Learned estimates of DFT results for known or invented materials (not calculations).

With ML-r2SCAN meta-GGA, we obtain for amorphous Si89Y11 oxynitride with 32% N (remark: a learned potential made the glass) an estimated electronic gap counting tail states of 3.59 eV.
Calculations on Cl incorporated on the S sublattice in Rh8SeS7O4 (space group P2_1/c) with ML-HSE06 hybrid DFT (remark: further charges may be stable) yield a (0/+) CTL above the VBM of 1.16 eV.
Calculations on the (102) surface of ordered Ga0.5Al0.5As (space group I-42d) (from the bulk band edges) with ML-HSE06 hybrid DFT yield an ionization energy of 5.55 eV.
With an ML model of a dielectric-dependent hybrid + spin-orbit coupling, we obtain for the junction between silver niobate and Ba0.5Sr0.5TiO3 on a (001) BaZr0.25Ge0.75O3 substrate (remark: this method failed a lab check) a VBM of the first layer relative to the second layer of 0.47 eV.
Calculations on Ca2MgPtO6 (space group C2/m) with ML-r2SCAN meta-GGA yield an E_form of -2.12 eV atom⁻¹.
Calculations on Nb8AlIr2WC4 (space group I-4m2) with ML-r2SCAN meta-GGA yield a compression modulus of 251 GPa.
With ML-r2SCAN with HSE06 band edges, we obtain for interstitial H in Mg2(BO3)F (space group Pnma) (in the growth that favours it most) (remark: further charges may be stable) a defect formation energy at mid-gap of 1.78 eV.
Calculations on a-Si0.41B0.24Al0.18La0.17O1.556N0.099 with ML-r2SCAN with HSE06's shift (remark: a learned potential made the glass; this method failed a lab check) yield an estimated Tauc optical gap of 6.12 eV.
With ML-HSE06 + spin-orbit coupling, we obtain for In0.3125Ga0.6875As/In0.3125Al0.4375Ga0.25As0.3125P0.6875 on GaAs(001) (remark: this method failed a lab check) a VBM of the first layer relative to the second layer of 0.65 eV.
With ML-r2SCAN with HSE06 band edges, we obtain for Si incorporated on the Hf sublattice in strontium hafnium sulfide (space group Pnma) (remark: further charges may be stable) a (0/+) CTL above the VBM of 0.28 eV.
Calculations on nickel monoaluminide (110) on platinum digermanide (110) with ML-r2SCAN+rVV10 (remark: this method failed a lab check) yield an ideal work of separation of 2.04 J/m^2.
Calculations on CsCuS (space group I4/mmm) with ML-HSE06 hybrid DFT yield an estimated energy band gap of 2.61 eV.
Calculations on ordered Cd0.4Zn0.6Te0.2S0.8 (space group R3m) with ML-QSGW yield an estimated energy band gap of 1.62 eV.
Calculations on I4/mmm TiH2(101) on Fm-3m Cu(110) with ML-r2SCAN+rVV10 (remark: this method failed a lab check) yield an ideal work of separation of 2.33 J/m^2.
Calculations on the (100) surface of Zr3RhC4 (space group Immm) with ML-r2SCAN meta-GGA yield a work function of 3.79 eV.
Calculations on the Hf3Ru–hafnium oxide interface with ML-r2SCAN meta-GGA (remark: a learned potential made the glass; this method failed a lab check) yield an eWF of 3.49 eV.